# Surrogate-model predictions for real and hypothetical materials

compound; functional; remark; interface separation energy [J m-2]
Ga₂O₃(0001) (R3̄c) covered by HfIr₃(111) (Pm3̄m); ML-r²SCAN+rVV10; this method failed a lab check; 2.1
CoPt(101) (P4/mmm) covered by Cu₂O(110) (Pn3̄m); ML-r²SCAN+rVV10; this method failed a lab check; 2.4
RuSi(110) (P2₁3) covered by Ac₂O₃(0001) (P3̄m1); ML-r²SCAN+rVV10; this method failed a lab check; 1.6
BaSnO₃(110) (Pm3̄m) covered by BiAlO₃(112̄0) (R3c); ML-r²SCAN+rVV10; this method failed a lab check; 3.0